Estimated by a model fitted to DFT

{"formula": "m-hafnium oxide", "case": "defect pair of interstitial vanadium and a tungsten dopant on a hafnium site", "xc": "ML-estimated HSE", "remark": "shallow levels aren't counted", "transition level above valence band (+4/+3) [eV]": 2.18}
{"formula": "alpha-alumina", "case": "tellurium–germanium defect pair (Te_O–Ge_Al)", "xc": "ML-predicted HSE", "remark": "shallow levels aren't counted", "transition level above valence band (-1/-3) [eV]": 7.59}
{"formula": "wurtzite GaN", "sg": "P63mc", "case": "Re on Ga's site next to interstitial N", "xc": "ML-predicted HSE", "remark": "shallow levels aren't counted", "transition level above valence band (0/-1) [eV]": 2.91}
{"formula": "4H-SiC", "sg": "P63mc", "case": "P on C's site next to interstitial Ni", "xc": "estimated HSE", "remark": "shallow levels aren't counted", "transition level above valence band (+1/0) [eV]": 2.46}
{"formula": "beta-silicon nitride", "sg": "P63/m, hexagonal", "case": "lithium–iron defect pair (Li_Si–Fe_Si)", "xc": "ML-predicted HSE", "remark": "shallow levels aren't counted", "transition level above valence band (-4/-5) [eV]": 5.03}
{"formula": "monoclinic zirconia", "case": "strontium–beryllium defect pair (Sr_Zr–Be_Zr)", "xc": "ML-predicted HSE", "remark": "shallow levels aren't counted", "transition level above valence band (0/-2) [eV]": 1.36}
{"formula": "cubic yttrium oxide", "case": "yttrium–indium defect pair (Y_O–In_Y)", "xc": "surrogate HSE", "remark": "shallow levels aren't counted", "transition level above valence band (-1/-2) [eV]": 5.34}
{"formula": "HfZrO4", "sg": "Pc", "case": "N on O's site next to Sb on Zr's site, an ordered alloy", "xc": "ML-estimated HSE", "remark": "shallow levels aren't counted", "transition level above valence band (+6/+4) [eV]": 0.94}
{"formula": "α-quartz silica", "sg": "P3221, trigonal", "case": "sodium–rhenium defect pair (Na_i–Re_Si)", "xc": "ML-HSE", "remark": "shallow levels aren't counted", "transition level above valence band (+3/+2) [eV]": 1.3}